Estimates from a network trained on simulations for possibly hypothetical materials (not simulated directly).

| compound | space group | functional | static dielectric constant ε0 |
|---|---|---|---|
| Li2CoCl4 | No. 10 | ML-r2SCAN+U+rVV10 and HSE06 | 8.5 |
| CsMgBr3 | No. 194 | ML-r2SCAN and r2SCAN+rVV10 | 6.9 |
| Gd4Mo4SiS20 | No. 88 | ML-r2SCAN, with HSE06's ε∞ | 14.4 |
| LuZn5Sb2P5 | P-31m | ML-r²SCAN | 25.6 |
| YRhO3 | No. 62 | ML-r2SCAN+U | 17.0 |
| Rb2VF4 | No. 139 | ML-r2SCAN+U and HSE06 | 5.77 |
| Tl4Al3Si3O12Cl | P-43n | ML-r²SCAN | 9.9 |
| ordered Bi4Ge2.5Si0.5O12 | No. 82 | ML-r2SCAN+U and HSE06 | 28.8 |
| Mg2SiO4 | No. 36 | ML-r²SCAN | 15.5 |
| SiN2 | No. 205 | ML-r²SCAN | 10.7 |
| Cs3Rb3Re2O10 | Pnn2 | ML-r²SCAN | 8.0 |
| TeMn(CO3)2 | R-3 | ML-r2SCAN+U and HSE06 | 16.1 |